Surrogate-model predictions

estimated HSE06 gives a Ge–Pt defect pair (Ge_Si–Pt_Si) in diamond cubic Si (remark: shallow levels aren't counted) a trap depth Ec − Et (2+/+) of 1.13 eV. surrogate HSE06 predicts that Cl on O's site next to Mg on Sn's site in rutile SnO2 in P42/mnm (remark: shallow levels aren't counted) has a trap depth Ec − Et (3+/+) of 2.33 eV. ML-estimated HSE06 gives a Ti–Ti defect pair (Ti_Si–Ti_Si) in orthorhombic Si2N2O in Cmc21, No. 36 (remark: shallow levels aren't counted) a trap depth Ec − Et (−/2−) of 1.44 eV. ML-HSE06 predicts that a Cd–W defect pair (Cd_Zr–W_Zr) in zircon-type ZrSiO4 (remark: shallow levels aren't counted) has a trap depth Ec − Et (2+/+) of 6.19 eV. ML-HSE06 gives F on Sb's site next to In on Ga's site in zinc-blende GaSb in F-43m (remark: shallow levels aren't counted) a trap depth Ec − Et (+/0) of 0.56 eV. ML-estimated HSE06 predicts that a F–Fe defect pair (F_O–Fe_i) in monoclinic ordered Hf0.5Zr0.5O2 in Pc, No. 7 (ordered alloy structure) (remark: shallow levels aren't counted) has a trap depth Ec − Et (+/−) of 0.56 eV. ML-estimated HSE06 predicts that a S–Be defect pair (S_C–Be_i) in diamond (C) (remark: shallow levels aren't counted) has a trap depth Ec − Et (2+/+) of 3.06 eV. estimated HSE06 predicts that a C–Nb defect pair (C_O–Nb_Si) in α-quartz SiO2 in P3221, No. 154 (remark: shallow levels aren't counted) has a trap depth Ec − Et (3+/2+) of 6.63 eV. ML-HSE06 predicts that a Lu–Ni defect pair (Lu_Hf–Ni_i) in monoclinic HfO2 (remark: shallow levels aren't counted) has a trap depth Ec − Et (+/0) of 3.19 eV. ML-predicted HSE06 predicts that a C–F defect pair (C_Be–F_O) in wurtzite BeO in P63mc, No. 186 (remark: shallow levels aren't counted) has a trap depth Ec − Et (+/−) of 3.34 eV. ML-HSE06 gives Al on In's site next to Be on In's site in bixbyite In2O3 in Ia-3 (remark: shallow levels aren't counted) a trap depth Ec − Et (0/−) of 1.27 eV. ML-HSE06 gives a B–Mg defect pair (B_Si–Mg_Si) in zircon-type HfSiO4 (remark: shallow levels aren't counted) a trap depth Ec − Et (2+/+) of 6.9 eV.